Output of a DFT surrogate for materials that may not exist (not first-principles results)

formula  symmetry  theory  result
Mg12Te8Se3O  Cc  ML-r²SCAN  ε∞ 4.91
MgAsP  No. 14  ML-r²SCAN  ε∞ 9.0
calcium zinc sulfide (CaZnS2)  No. 123  ML-r²SCAN0  ε∞ 5.70
Sr3Si2O7  No. 139  ML-r²SCAN0  ε∞ 3.25
CsAg2Sc3Se6  C2/m  ML-r²SCAN  optical dielectric constant calculated with r2SCAN 7.71
lead aluminum telluride (PbAl2Te4)  No. 125  ML-r²SCAN  optical dielectric constant calculated with r2SCAN 9.9
Nd2IrO5  Pnma  ML-r²SCAN  ε∞ 6.77
MgVPO6  C2/m  ML-r²SCAN  optical dielectric constant calculated with r2SCAN 4.09
Ca2Ti2V2SiTe2O16  No. 4  ML-HSE06  ε∞ 3.97
ZnSr2CaSe4  P21  ML-r²SCAN and r²SCAN+rVV10  ε∞ 5.23
Mg11(CN2)2N6  No. 136  ML-HSE06  ε∞ 4.14
potassium indium bromide (KInBr3)  No. 147  ML-HSE06  ε∞ 3.33